These calculated values have been blurred a little, so none is exact

| Crystal | Space group | Case | Method | Remark | Result |
|---|---|---|---|---|---|
| GeO2 | - | Ta(Ge) diffusing via V(Ge) [-3], rutile | approximate r2SCAN | - | migration barrier (along [0 0 1]) 4.38 eV |
| HfZrO4 | - | Ca(i) carrying total charge +2, ordered ferroelectric | approximate HSE06 | r2SCAN's barrier changed by +0.34 eV from the smaller supercell to the larger, so it may not be converged in the cell's size | hopping barrier for long-range diffusion (along [1 0 0]) 2.25 eV |
| SiC | P63mc | migration of interstitial Ag, 4H, charge +1 | approximate r2SCAN | - | diffusion barrier (within the (0 0 1) plane) 0.4 eV |
| InP | F-43m | Al migration by the vacancy mechanism, zinc-blende, on In's site, paired with a vacancy of In, charge -3 | approximate HSE06 | - | migration barrier (in all three dimensions) 2.14 eV |
| HfSiO4 | I41/amd | P migration by the interstitial mechanism, zircon-type, charge +5 | approximate r2SCAN | r2SCAN's barrier changed by -0.31 eV from the smaller supercell to the larger, so it may not be converged in the cell's size; In r2SCAN a form with the displaced host atom further from the guest, or the host further rearranged, lies up to 0.6 eV below the lowest compact form | long-range migration barrier (along [0 0 1]) 1.9 eV |
| InGaZnO4 | - | +2 state of Ca(i), ordered crystalline | approximate r2SCAN | - | migration barrier (along [0 1 0]) 1.49 eV |
| ZnTe | - | interstitial Fe atom in the 0 charge state, zinc-blende, unpaired electrons: 2 | approximate r2SCAN | The search reached its limit of time before it had tried every likely hop, so a lower path is likelier than usual; By HSE06's final energies the form with 4 unpaired electrons is 0.06 eV lower, but its own barrier failed a test | rate-limiting migration barrier (in all three dimensions) 0.05 eV |
| SiO2 | - | mobile interstitial He in charge state 0, α-quartz | approximate r2SCAN | - | activation energy for migration (along [0 0 1]) 0.49 eV |
| ZrO2 | P21/c | Zn(i) in the 0 charge state, monoclinic | approximate HSE06 | - | activation energy for migration (at least along [0 1 0]) 2.35 eV |
| BN | P63/mmc | Pt in interstitial configuration in the 0 charge state, hexagonal | approximate r2SCAN | - | migration barrier (within the (0 0 1) plane) 0.22 eV |
| Ga2O3 | - | interstitially diffusing Cu [+1], β-phase | approximate HSE06 | - | rate-limiting migration barrier (along [0 1 0]) 0.64 eV |
| WSe2 | - | Sb_i carrying total charge 0, bulk 2H, unpaired electrons: 1 | approximate r2SCAN | r2SCAN's barrier changed by -0.13 eV from the smaller supercell to the larger, so it may not be converged in the cell's size | migration barrier (within the (0 0 1) plane) 0.42 eV |
| fcc Ag | - | Pd_Ag-V_Ag pair | approximate r2SCAN | - | migration barrier (in all three dimensions) 0.94 eV |
| Sc2O3 | - | diffusing N interstitials carrying total charge -3, bixbyite | approximate r2SCAN | In r2SCAN a form with the displaced host atom further from the guest, or the host further rearranged, lies up to 0.3 eV below the lowest compact form | migration energy (in all three dimensions) 2.32 eV |
| MoS2 | - | +1 state of K_int, bulk 2H | approximate r2SCAN | r2SCAN's barrier changed by -0.35 eV from the smaller supercell to the larger, so it may not be converged in the cell's size | energy barrier for diffusion (excluding formation) (within the (0 0 1) plane) 1.88 eV |
| MgO | Fm-3m | interstitial Ag diffusion, rock-salt, charge +1 | approximate r2SCAN | - | hopping barrier for long-range diffusion (in all three dimensions) 0.2 eV |
| Al2O3 | C2/m | In_Al-V_Al pair in the -3 charge state, θ-phase | approximate r2SCAN | - | migration barrier (along [0 1 0]) 2.1 eV |
| LaAlO3 | - | As in interstitial configuration carrying total charge +3, rhombohedral | approximate HSE06 | At the highest saddle the closed shell isn't the lowest electronic state | migration enthalpy (in all three dimensions) 1.32 eV |
| C | Fd-3m | mobile interstitial Sn in the 0 charge state, diamond-cubic, unpaired electrons: 2 | approximate r2SCAN | If the spin changes on the way, to 0 unpaired electrons, the barrier in r2SCAN could be as low as 5.76 eV; If the spin changes on the way, to 0 unpaired electrons, the barrier in HSE06 could be as low as 5.79 eV; In r2SCAN, in the smaller cell, this record's own spin lies at only 5.92 eV at the highest saddle of the path with 0 unpaired electrons | kinetic barrier to long-range diffusion (in all three dimensions) 6.46 eV |
| monoclinic HfO2 | - | diffusing S interstitials with charge +2 | approximate HSE06 | - | energy barrier for diffusion (excluding formation) (within the (1 0 0) plane) 2.81 eV |
| silicon | - | Ni_i with charge 0 | approximate r2SCAN | - | migration barrier (in all three dimensions) 0.04 eV |
| ZrN | - | He_i, rock-salt | approximate r2SCAN | - | long-range migration barrier (in all three dimensions) 0.86 eV |
| InGaAs2 | P-4m2 | interstitially diffusing Ni with charge +1, ordered zinc-blende, unpaired electrons: 1 | approximate r2SCAN | The search reached its limit of time before it had tried every likely hop, so a lower path is likelier than usual | kinetic barrier to long-range diffusion (within the (0 0 1) plane) 0.16 eV |
| SiGe | F-43m | interstitial P [-1], ordered zinc-blende | approximate r2SCAN | - | diffusion barrier (in all three dimensions) 0.74 eV |